{"compound": "AgZn3ScS5", "space_group": "P1", "system": "(423) surface", "method": "ML-r2SCAN+rVV10", "surface formation energy [J/m²]": 0.62}
{"compound": "non-crystalline silicon strontium titanium oxynitride (Si₀.₇₆Sr₀.₁₅Ti₀.₀₉O₁.₁₄₇N₀.₄₆₉)", "method": "an ML model of a learned potential", "density ρ [g cm⁻³]": 2.94}